We used a machine-learned model to estimate what the named method would give for every value below; these are not calculations or measurements. Some random noise has been added.

Method: surrogate HSE06 hybrid DFT; property: binding energy (positive if they attract) (between neutral defects); structure: the complex formed by a missing silicon atom and niobium on the silicon site in alpha-quartz SiO$_2$ (P3$_2$21); value: about 4.9 eV.
Evaluating the dopant segregation energy (positive if the dopant prefers the semiconductor interior to every interface site) for YGa₂ on Si(100) with a single Ge atom replacing Si at the interface (remark: an idealized interface) with surrogate r2SCAN meta-GGA gives -0.10 eV.
Checked the surrogate r2SCAN meta-GGA segregation energy (energy change on moving the dopant from inside the semiconductor to its most stable interface site) for substitutional Ga at the W/Si(100) interface (remark: an idealized interface) and got -0.91 eV.
The surrogate r2SCAN meta-GGA result for the separation energy per unit area (after relaxation, impurity kept on the side that minimizes the energy) of the Sn(100)/HfGeO₄(001) interface after the addition of 2.1e14 atoms/cm² of S (remark: not checked against measurements) is about 0.2 J/m^2.
